Within ML-r²SCAN, BeTi on amorphous HfO2 with 4.5 O/nm² between them (remark: a learned potential made the glass) is found to have an ideal work of separation with unrelaxed surfaces of 3.76 J/m². crystalline PdW deposited on a-Al2O3 was studied in ML-r²SCAN (remark: a learned potential made the glass), where its ideal work of separation with unrelaxed surfaces equals 2.04 J/m². crystalline WPd deposited on a-Al2O3 was studied in ML-r²SCAN (remark: a learned potential made the glass), where its ideal work of separation with unrelaxed surfaces equals 1.99 J/m². Within ML-r²SCAN, crystalline Mo3Mg on amorphous HfO2 with 4.5 O/nm² between them (remark: a learned potential made the glass) is found to have an ideal work of separation with unrelaxed surfaces of 3.08 J/m².